ML-r2SCAN predicts that Ni2Sb2Pd15Au7(111) (I-4m2, No. 119) has a work function Φ of 4.86 eV.

ML-r2SCAN predicts that SnNi6Ta(113) (P4/mmm, No. 123) has a work function Φ of 4.72 eV.